Estimates for ideal, clean interfaces

## Pt2Si (101) grown on Mo3Ge (100)
ML-r2SCAN+rVV10 results
work of separation (WoS): 3.7 J m⁻²

## Ti3Al (0001) grown on ZrTe3 (001)
ML-r2SCAN+rVV10 results
work of separation (WoS): 1.9 J m⁻²

## Pt2Te3 (0001) grown on Pr2O2Se (0001)
ML-r2SCAN+rVV10 results
remark: this method failed a lab check: work of separation
work of separation (WoS): 0.6 J m⁻²

## Ir(001) on V-ended V2AlC(0001) (211 MAX structure)
ML-r2SCAN+rVV10 results
remark: this method has passed no lab check, and failed one on pairs that react
interfacial cleavage energy: 6.6 J m⁻²